## interface between Mo(110) and NaTaO3(010) (orthorhombic perovskite type)
ML-r2SCAN+rVV10 results
remark: this method failed a lab check
W_ad (capped at 2γ_metal): 0.9 J m-2

## Na(110) on TiO2(101) (anatase structure)
ML-r2SCAN+rVV10 results
remark: this method failed a lab check
W_ad (capped at 2γ_metal): 0.5 J m-2